# Neural-network predictions for known or invented materials

Formula, Functional, Remark, Separation work [J/m^2]
Mg(0001) [P6_3/mmc] grown on Co2FeGa(100) [Fm-3m], ML-r2SCAN+rVV10, this method failed a lab check, 2.87